Estimates, from a fitted model

Columns: ML-estimated elastic modulus [gigapascals]; ML-estimated thermal conductivity κ [W/(m K)]; ML-estimated bulk modulus [gigapascals]; ML-estimated enthalpy of formation [eV/atom]; ML-estimated Debye temperature θ_D [kelvin]
Ti2AlC0.77N0.23 | 270 30.6 148 -0.83 700
SrPt4 | 190 24.9 165 -0.51 245
Hf0.29Nb0.71B2 | 547 81 278 -0.84 786
TaSi0.9801Ge0.0099 | 290 22.4 216 -0.51 405
tetragonal Zr0.95Y0.05O1.971 (P4_2/nmc) | 210 4.42 186 -3.79 528
Au0.53V0.47C (Fm-3m) | 200 16.5 175 0.06 353
Ta0.2Cr0.8 | 280 33.1 232 -0.02 470
Ti2CSe | 260 21.2 172 -1.21 621
Sr2SnGe2 | 62 11.0 42.8 -0.61 231
CeCu2Sn2 | 100 18.0 79 -0.46 248
CrNbTe4 | 57 2.84 38.5 -0.43 183
Mg0.05Be0.95P2 (C2/c) | 150 20.1 81 -0.42 641
Zr0.2Ti0.8C0.94 | 430 33.9 233 -0.97 849
Ba2Zn2B2O | 90 2.12 63 -0.88 296
V3Ti2C4O | 390 21.0 249 -1.09 778
Pt3Mo3N | 290 7.2 332 -0.33 333
Y6Mg23O | 58 15.8 46.5 -0.25 331
CaCr2 | 76 9.8 70 0.16 327
Nb0.16Ti0.84C | 470 37.3 249 -0.94 875
Sr2PtN2 | 100 3.70 79 -0.75 292
TiZnNi2Bi2 | 110 3.08 93 -0.29 259
CeDy3O6 | 170 3.03 141 -3.89 377
Zn4MnO5 | 110 10.6 133 -1.85 398
Ni4Sb3.61Sn8.39 | 100 35.9 81 -0.22 249
Ti0.97V0.03C | 460 38.6 243 -0.96 929
Ti0.62Mo0.38C | 500 31.1 277 -0.71 858
Ti0.885Cr0.0224W0.0896O0.0018 | 120 8.6 116 -0.01 320
Sr(HO)2 | 48 8.1 31.8 -2.01 337
Ba2Y2Sn4O13 | 220 3.03 164 -2.74 499
Rh0.85Cr0.15 | 350 72 252 -0.07 476
Yb6Ga23 | 77 17.8 65 -0.41 248
BP2S | 90 23.6 43.3 -0.39 430